Estimated by a model fitted to DFT

With ML-r2SCAN+rVV10, we obtain for Pnma Ca2Si(011) on Fd-3m Bi2Sn2O7(110) a W_sep of 1.87 J m⁻². Calculations on hexagonal Mg(0001) deposited on rhombohedral Ca2PI(0001) with ML-r2SCAN+rVV10 (remark: this method failed a lab check: work of separation) yield a W_sep of 0.16 J m⁻². With ML-r2SCAN+rVV10, we obtain for cubic Pt(100) deposited on hexagonal CrSb(10-10) a W_sep of 3.49 J m⁻². Calculations on P4/nmm ZrSiSe(001) on Fm-3m TbN(100) with ML-r2SCAN+rVV10 (remark: this method failed a lab check: work of separation) yield a W_sep of 0.76 J m⁻². With ML-r2SCAN+rVV10, we obtain for monoclinic Te2O5(001) deposited on orthorhombic Mg2PN3(100) a W_sep of 1.13 J m⁻². With ML-r2SCAN+rVV10, we obtain for cubic AlP(100) deposited on tetragonal Cu2ZnGeTe4(001) a W_sep of 1.33 J m⁻². With ML-r2SCAN+rVV10, we obtain for trigonal PdTe2(0001) deposited on cubic Ag(110) a W_sep of 1.36 J m⁻². With ML-r2SCAN+rVV10, we obtain for Fdd2 Ba3P4(010) on Amm2 BaTiO3(010) a W_sep of 1.07 J m⁻².